Predictions of a model fitted to DFT for known or invented materials (not calculations):

1. MgInTmSe4 [I-4], Tm and In on each other's sites, charge: 0: ML-r2SCAN+rVV10 energy to exchange two nearby atoms 1.4 eV
2. NaY$_2$TiO$_5$Cl [No. 129], Cl–Ti exchange defect, charge: 0: ML-r2SCAN meta-GGA energy to exchange two nearby atoms 6.6 eV
3. HfGe [No. 62], Ge–Hf exchange defect, charge: 0: ML-r2SCAN meta-GGA energy to exchange two nearby atoms 4.9 eV
4. ZnInAuO$_4$ [No. 160], Au–Zn exchange defect, charge: 0: ML-r2SCAN meta-GGA energy to exchange two nearby atoms 1.5 eV
5. WO$_2$Cl$_2$ [No. 26], Cl–W exchange defect, charge: 0: ML-r2SCAN meta-GGA energy to exchange two nearby atoms 6.1 eV
6. ZrCuAs$_2$ [No. 129], Cu–As exchange defect, charge: 0: ML-r2SCAN meta-GGA energy to exchange two nearby atoms 2.1 eV
7. Ta$_2$NbOs [No. 225], Ta–Os exchange defect, charge: 0: ML-r2SCAN meta-GGA energy to exchange two nearby atoms 0.5 eV
8. CrPd7Se2S14 [Cmm2], Pd and S on each other's sites, charge: 0: ML-r2SCAN+rVV10 energy to exchange two nearby atoms 1.7 eV
9. MgS [No. 154], Mg–S exchange defect, charge: 0: ML-r2SCAN+rVV10 energy to exchange two nearby atoms 7.7 eV
10. WRu7 [P-6m2], W and Ru on each other's sites, charge: 0: ML-r2SCAN meta-GGA energy to exchange two nearby atoms 0.0 eV
11. TiAg$_3$Cu$_{12}$ [No. 123], Ag–Cu exchange defect, charge: 0: ML-r2SCAN meta-GGA energy to exchange two nearby atoms -0.2 eV
12. TiGa [I41md], Ga and Ti on each other's sites, charge: 0: ML-r2SCAN meta-GGA energy to exchange two nearby atoms 2.5 eV
13. LiInW$_2$O$_8$ [No. 2], Li–In exchange defect, charge: 0: ML-r2SCAN meta-GGA energy to exchange two nearby atoms 0.8 eV
14. MgZnSn [No. 216], Mg–Zn exchange defect, charge: 0: ML-r2SCAN meta-GGA energy to exchange two nearby atoms 0.5 eV
15. Pm$_2$Ni$_3$SnGe$_4$ [No. 115], Ni–Sn exchange defect, charge: 0: ML-r2SCAN meta-GGA energy to exchange two nearby atoms 0.8 eV
16. PrSmTe$_3$ [No. 62], Sm–Te exchange defect, charge: 0: ML-r2SCAN meta-GGA energy to exchange two nearby atoms 4.8 eV
17. Dy$_2$SiO$_5$ [No. 36], Dy–Si exchange defect, charge: 0: ML-r2SCAN meta-GGA energy to exchange two nearby atoms 4.4 eV
18. Li$_3$Ca$_2$PaS$_6$ [No. 12], Li–S exchange defect, charge: 0: ML-r2SCAN meta-GGA energy to exchange two nearby atoms 3.7 eV
19. Sm$_{11}$Ni$_4$Mn$_9$ [No. 65], Mn–Ni exchange defect, charge: 0: ML-r2SCAN meta-GGA energy to exchange two nearby atoms 0.4 eV
20. MgNi$_2$As$_2$ [No. 139], As–Ni exchange defect, charge: 0: ML-r2SCAN meta-GGA energy to exchange two nearby atoms 2.1 eV
21. Pd$_3$Si [No. 221], Pd–Si exchange defect, charge: 0: ML-r2SCAN meta-GGA energy to exchange two nearby atoms 1.5 eV
22. Pd$_2$NiAl [No. 225], Al–Pd exchange defect, charge: 0: ML-r2SCAN meta-GGA energy to exchange two nearby atoms 1.1 eV
23. Mg$_4$P$_2$O$_9$ [No. 165], Mg–P exchange defect, charge: 0: ML-r2SCAN meta-GGA energy to exchange two nearby atoms 3.4 eV
24. ZnSe$_2$ [No. 205], Se–Zn exchange defect, charge: 0: ML-r2SCAN meta-GGA energy to exchange two nearby atoms 3.0 eV
25. Ti$_3$WCu$_2$ [No. 123], Cu–W exchange defect, charge: 0: ML-r2SCAN meta-GGA energy to exchange two nearby atoms 0.3 eV
26. BeAl$_2$VO$_6$ [No. 146], Be–Al exchange defect, charge: 0: ML-r2SCAN+U energy to exchange two nearby atoms 0.6 eV
27. Zn8B12O25 [Cm], Zn and B on each other's sites, charge: 0: ML-r2SCAN meta-GGA energy to exchange two nearby atoms 1.4 eV
28. Y$_4$Ni$_2$InSn$_4$ [No. 12], Sn–Y exchange defect, charge: 0: ML-r2SCAN meta-GGA energy to exchange two nearby atoms 2.8 eV
29. Ta$_6$ReTc$_2$S$_{18}$ [No. 20], S–Re exchange defect, charge: 0: ML-r2SCAN+rVV10 energy to exchange two nearby atoms 5.5 eV
30. InSb [F-43m], In and Sb on each other's sites, charge: 0: ML-r2SCAN+rVV10 energy to exchange two nearby atoms 1.8 eV
31. AuGa [P213], Ga and Au on each other's sites, charge: 0: ML-r2SCAN meta-GGA energy to exchange two nearby atoms 0.7 eV
32. Ba$_3$Er$_3$Co$_5$Ge$_9$ [No. 21], Ba–Ge exchange defect, charge: 0: ML-r2SCAN meta-GGA energy to exchange two nearby atoms 3.7 eV